# Output of a DFT surrogate for real and hypothetical materials (not simulated directly)

ML-HSE06 + SOC run on In0.5Ga0.5As0.9375Sb0.0625/ZnSe0.875Te0.125 heterojunction (substrate: In0.125Al0.25Ga0.625As(110)) finished: estimated bandgap of In0.5Ga0.5As0.9375Sb0.0625 = 0.63 eV
ML-HSE06 + SOC run on Hg0.3125Cd0.6875Se/In0.5625Ga0.4375As0.3125P0.6875 heterojunction (substrate: GaAs(001)) finished: estimated bandgap of Hg0.3125Cd0.6875Se = 0.69 eV